All values below are estimates from a machine-learned model of what the named method would give, not calculations or measurements. Some random noise has been added.

The short answer is that the ML-estimated HSE06 binding energy (positive if they attract) (between neutral defects) for Ru_i–W_In in bixbyite In2O3 (Ia-3, No. 206) is -0.2 eV.
ML-estimated HSE06 | the Na_i–Mn_i complex in zinc-blende SiGe (an ordered alloy) | E_bind (energy cost of separating the pair) for neutral pair from neutral constituents | 1.09 eV
If ML-estimated HSE06 is used for interstitial cobalt next to interstitial nitrogen (Co_i–N_i) in tetragonal GeO2, the resulting binding energy (neutral pair from neutral constituents, energy released on pairing) is 3.7 eV.
ML-estimated r2SCAN relaxed separation work (lower of the values for leaving the impurity on the film or on the substrate) for the Os (0001)/PdCoO$_{2}$ (01$\bar{1}$2) interface with 5.8 atoms/nm² of Mn (remark: not checked against measurements): 2.0 J m-2.
For an extra Fe atom between lattice sites placed at the Pt-on-Ge (001) interface (remark: an idealized interface), the best-site segregation energy (interface minus semiconductor interior) at the ML-estimated r2SCAN level of theory is -1.9 eV.
What does ML-estimated r2SCAN give for the best-site segregation energy of one Be atom in place of a host Si atom at the boundary between Si (111) and a film of ZrGe (FeB type) (remark: an idealized interface)? -2.34 eV.
For the separation energy per unit area (after relaxation, impurity kept on the side that minimizes the energy) of an interface holding a sheet density of 2.5e14 C atoms per cm² between Al$_{3}$Sc (111) and TaSi$_{2}$ (0001) (remark: not checked against measurements), ML-estimated r2SCAN yields 2.7 J m-2.
In the case of a vacancy with one Mg and two Bi on neighbouring lattice sites in silicon-I, the vacancy-dopant cluster binding energy (amount by which the neutral cluster lies below all its isolated neutral parts) from ML-estimated HSE06 is about 5.94 eV.
The relaxed interfacial work of separation obtained with ML-estimated r2SCAN for Au (001) on NaCl (001) with 1.2e15 O atoms per square centimetre between them (remark: not checked against measurements) is 0.16 J m-2.
For the Zn$_\text{Si}$–F$_\text{Si}$ complex in diamond cubic Si (Fd$\bar{3}$m, #227), ML-estimated HSE06 gives the binding energy for neutral pair from neutral constituents (positive means attraction) as 2.3 eV.
For Pd (111)/Ti-ended TiB$_{2}$ (0001) with 3.6e14 O atoms per square centimetre between film and substrate (remark: this method has passed no lab check, and failed one on pairs that react), we find the ML-estimated r2SCAN+rVV10 impurity-modified work of separation to be 3.5 J m-2.
Using ML-estimated HSE06, we find that the Eb for neutral pair from neutral constituents (isolated defects minus complex) for a substitutional palladium impurity at the silicon site neighboring a substitutional hafnium impurity at the silicon site in zinc-blende SiGe (ordered alloy phase) is 1.3 eV.
The segregation energy per atom (most stable interface position minus a position inside the semiconductor) for an interface between RhBi (relaxed from COD 9008914) and Si (001) containing one As atom in place of a host Si atom (remark: an idealized interface), according to ML-estimated r2SCAN, is -0.5 eV.
Using ML-estimated r2SCAN, we find that the work of separation (relaxed, with the impurity staying on whichever surface gives the lower energy) for a layer of CuAu (101) on a substrate of TiSi (210) with 0.68 ML of S sandwiched between them (remark: not checked against measurements) is 0.4 J m-2.
